ML-r2SCAN+rVV10 gives 2L-TiVTe₄ (remark: this method failed a lab check) a work of separation of 0.362 J/m².

ML-r2SCAN+rVV10 predicts that bilayer P2Hf3Te5 (remark: this method failed a lab check) has a work of separation of 0.359 J/m².

ML-r2SCAN+rVV10 gives 2L-Th₂CuSe₄ (remark: this method failed a lab check) a work of separation of 0.328 J/m².

ML-r2SCAN+rVV10 gives 2L-GeAs₂ (remark: this method failed a lab check) a work of separation of 0.319 J/m².

ML-r2SCAN+rVV10 gives 2L-ZnSeO₃(H₂O) (remark: this method failed a lab check) a work of separation of 0.267 J/m².

ML-r2SCAN+rVV10 gives 2L-Mn₃S₄ (remark: this method failed a lab check) a work of separation of 0.434 J/m².

ML-r2SCAN+rVV10 predicts that 2L-MoNCl₃ (remark: this method failed a lab check) has a work of separation of 0.161 J/m².

ML-r2SCAN+rVV10 gives 2L-Na₃TeO₃(OH) (remark: this method failed a lab check) a work of separation of 0.332 J/m².

ML-r2SCAN+rVV10 predicts that 2L-PtSe (remark: this method failed a lab check) has a work of separation of 0.582 J/m².

ML-r2SCAN+rVV10 predicts that 2L-VGeSe₃ (remark: this method failed a lab check) has a work of separation of 0.292 J/m².

ML-r2SCAN+rVV10 gives two-layer CuBiP₂Se₆ (bulk space group 148) (remark: this method failed a lab check) a work of separation of 0.271 J/m².

ML-r2SCAN+rVV10 gives 2L-NiPS₄ (remark: this method failed a lab check) a work of separation of 0.250 J/m².